Surrogate-model predictions

estimated r²SCAN+rVV10 gives P213 PtAl(100) on P42/mcm AgTaF6(001) (remark: this method failed a lab check: work of separation) a work of separation of 1.23 J/m².
estimated r²SCAN+rVV10 predicts that the cubic AcH2(110)/C40 NbGe2(10-10) interface has a work of separation of 1.58 J/m².
estimated r²SCAN+rVV10 gives the rhombohedral BaTiF6(10-10)/trigonal CaCd2P2(0001) interface a work of separation of 0.33 J/m².
estimated r²SCAN+rVV10 gives the cubic Ir(110)/orthorhombic AuSn4(110) interface a work of separation of 3.49 J/m².
estimated r²SCAN+rVV10 predicts that the orthorhombic CaSO4(100)/tetragonal KN3(100) interface has a work of separation of 0.77 J/m².
estimated r²SCAN+rVV10 predicts that the tetragonal Ta2Ni(101)/orthorhombic SiS2(110) interface (remark: this method failed a lab check: work of separation) has a work of separation of 2.04 J/m².
estimated r²SCAN+rVV10 gives Pm-3m CsPbCl3(110) on F-43m InSb(110) a work of separation of 0.32 J/m².
estimated r²SCAN+rVV10 predicts that Pm-3m BaMoO3(110) on Cmcm Sr2Ta2O7(010) (remark: this method failed a lab check: work of separation) has a work of separation of 1.1 J/m².